1. tetragonal Sn₂InSe₄ (space group I4̄2d): ML-r²SCAN+rVV10 R(450 nm) 38 %
2. CrMoGeO6 (space group P42nm): ML-HSE αe 13 Å³ per formula unit
3. tetragonal BeAg₂SiS₄ (space group I4̄2m), neutral Be-site vacancy, Be-rich chemical potentials: ML-r²SCAN net moment change 0.0 μB
4. HfCo4Cr (space group Cmcm): ML-r²SCAN reflectivity at the dip wavelength 55 %
5. tetragonal CrPrN₈O₁₁ (space group P4̄): ML-r²SCAN below-gap reflectance 0.07
6. C5H5NICl (space group P-1): ML-HSE predicted smallest direct band-gap energy Eg,dir 2.9 eV
7. monoclinic LaNiS₂ (space group Cc): ML-r²SCAN D_calc 5.3 g/cm3
8. monoclinic VBaO₃F (space group P2₁/m): ML-r²SCAN frequency ω of the strongest infrared-active mode 580 cm-1
9. rhombohedral Sr₆Si₃TeAu₂ (space group R3̄c): ML-r²SCAN+rVV10 ωLO,max at Γ 311 cm-1
10. Sr2Rh4GeAs3 (space group I4mm): ML-r²SCAN DOS at the Fermi level 0.47 per eV per atom
11. P4₂/mnm TiO₂(101) grown on R3̄ CaSnO₃(0001), fit 2: ML-r²SCAN+rVV10 shortest film–substrate distance 2.4 angstrom
12. orthorhombic AlLa₂NaS₅ (space group Cmc2₁): ML-r²SCAN shifted to the HSE06 gap predicted offset of the absorption onset above the band gap 0.52 eV
13. non-crystalline (HfO₂)₀.₇₂₆(Al₂O₃)₀.₂₂₉(Ta₂O₅)₀.₀₄₅: ML-r²SCAN+rVV10 (remark: a learned potential made the glass) average cation coordination number 5.8
14. Ag5Ga2 (space group C2/c): ML-r²SCAN solar absorptivity of the opaque material 22 %
15. rhombohedral Ni₄B (space group R3̄m): ML-r²SCAN stiffness coefficient c44 60 GPa
16. P4/mmm CoPt(101) on a Pm3̄m RbCaF₃(110) substrate: ML-r²SCAN+rVV10 with HSE06 band edges (remark: this method failed a lab check) EF − Ev at the interface 5.6 eV
17. monoclinic IrCa₂H₇ (space group C2/c): ML-r²SCAN+rVV10 shifted to the HSE06 gap direct absorption edge (α = 1 μm⁻¹) 4.4 eV
18. tetragonal ordered BaNi₂As₁.₅P₀.₅ (space group P4̄m2): ML-r²SCAN stiffness coefficient c44 49 GPa
19. hexagonal Al₆La₂Ca (space group P6/mmm): ML-r²SCAN density of states at the Fermi level 0.51 per eV per atom
20. AuTaIn2 (space group P4/mmm): ML-r²SCAN imaginary permittivity ε″ at 633 nm 20
21. GaAs/In0.3125Ga0.6875As0.9375P0.0625 on InP(110): ML-HSE06 with spin–orbit coupling predicted Eg(second layer) 0.59 eV
22. AgCdF3 (space group Pnma): ML-r²SCAN+U first-moment Debye temperature 355 K
23. BiAsSe (space group Immm): ML-r²SCAN volume 27 A^3/atom
24. orthorhombic Mo₅V₆Ti (space group Cmmm): ML-r²SCAN real part ε1 of the complex permittivity for 633 nm light -1